According to ML-DFT (r2SCAN), cubic Sn(TeO3)2 [No. 205] has an electron Fröhlich parameter αe of 2.08.